Values estimated by a neural network

ML-r2SCAN meta-GGA run on CsVO3 (cesium vanadium trioxide) (space group Pbcm, no. 57), (100)-oriented surface finished: filled surface states above valence top = 0.461 eV
ML-r²SCAN+U run on Fe-1212 (Sr2YCu2FeO7) (space group Ima2, no. 46), (211)-oriented surface finished: filled surface states above valence top = 0.320 eV